A fitted model's guesses for possibly hypothetical materials:

We ran ML-r2SCAN with spin–orbit coupling on Mg6Hg4Ge5S9O6 (Cmc2_1) and found that its r2SCAN+SOC band gap is 1.11 eV.

We ran ML-r2SCAN with spin–orbit coupling on RbAcClF3 (Pbca) and found that its r2SCAN+SOC band gap is 6.38 eV.

When Ti(NH3)4(NO)Cl3 (I4mm) is calculated with ML-r2SCAN with spin–orbit coupling, the r2SCAN+SOC band gap is 3.05 eV.

When ordered Ca0.6Sr0.4Cl2 (R-3m) is calculated with ML-r2SCAN with spin–orbit coupling, the r2SCAN+SOC band gap is 5.69 eV.